Q: What does ML-r2SCAN+rVV10 with HSE06 band edges give for Fd-3m LaRu2(100) on 4H SiC(10-10) (remark: this method failed a lab check)?
A: The n-SBH is 1.8 eV.

Q: What does ML-r2SCAN+rVV10 with HSE06 band edges give for cubic Pt(100) on orthorhombic AlGaN<sub>2</sub>(110) [wurtzite (10-10)], coincidence cell 2 (remark: this method failed a lab check)?
A: The n-SBH is 2.5 eV.

Q: What does ML-r2SCAN+rVV10 with HSE06 band edges give for cubic V(110) on rhombohedral KLaO<sub>2</sub>(10-14) (remark: this method failed a lab check)?
A: The n-SBH is 0.9 eV.

Q: What does ML-r2SCAN+rVV10 with HSE06 band edges give for P6/mmm LaCu2(10-10) on Pnma GeSe(100) (remark: this method failed a lab check)?
A: The n-SBH is 0.4 eV.

Q: What does ML-r2SCAN+rVV10 with HSE06 band edges give for Fm-3m NbN(100) on P4mm PbTiO3(100), fit 2 (remark: this method failed a lab check)?
A: The n-SBH is 0.2 eV.

Task: estimate the ML-r2SCAN+rVV10 with HSE06 band edges result for orthorhombic Fe<sub>3</sub>Al<sub>2</sub>Si<sub>4</sub>(010) on rhombohedral LaAlO<sub>3</sub>(11-20) (remark: this method failed a lab check).
Answer: n-SBH 1.0 eV

Task: estimate the ML-r2SCAN+rVV10 with HSE06 band edges result for tetragonal NbP(001) on cubic InSb(110) (remark: this method failed a lab check).
Answer: n-SBH -0.1 eV

Task: estimate the ML-r2SCAN+rVV10 with HSE06 band edges result for Pm-3m YB6(110) on I4/mmm Ba3In2O6(001) (remark: this method failed a lab check).
Answer: n-SBH -0.3 eV

Q: What does ML-r2SCAN+rVV10 with HSE06 band edges give for cubic Cu(111) on hexagonal SrAgP(10-14), coincidence cell 2 (remark: this method failed a lab check)?
A: The n-SBH is 0.8 eV.

Task: estimate the ML-r2SCAN+rVV10 with HSE06 band edges result for orthorhombic CaAg(111) on hexagonal CaAgAs(0001) (remark: this method failed a lab check).
Answer: n-SBH 0.1 eV

Task: estimate the ML-r2SCAN+rVV10 with HSE06 band edges result for Fm-3m Co(100) on Cmce Sr5Sb4(100) (remark: this method failed a lab check).
Answer: n-SBH 0.3 eV

Task: estimate the ML-r2SCAN+rVV10 with HSE06 band edges result for hexagonal Ti<sub>2</sub>AlC(0001) on tetragonal Cu<sub>2</sub>CdGeSe<sub>4</sub>(001) (remark: this method failed a lab check).
Answer: n-SBH 0.4 eV

Task: estimate the ML-r2SCAN+rVV10 with HSE06 band edges result for monoclinic HfTe<sub>3</sub>(001) on orthorhombic YScO<sub>3</sub>(001) (remark: this method failed a lab check).
Answer: n-SBH 4.8 eV

Q: What does ML-r2SCAN+rVV10 with HSE06 band edges give for I41md NbAs(101) on Cmce Bi2TeO6(010) (remark: this method failed a lab check)?
A: The n-SBH is 0.2 eV.

Task: estimate the ML-r2SCAN+rVV10 with HSE06 band edges result for I4/mcm Ta2Ni(211) on Fd-3m Ge(110) (remark: this method failed a lab check).
Answer: n-SBH 0.6 eV

Q: What does ML-r2SCAN+rVV10 with HSE06 band edges give for hexagonal WC(10-10) on cubic Sc<sub>4</sub>C<sub>3</sub>(110) (remark: this method failed a lab check)?
A: The n-SBH is 0.8 eV.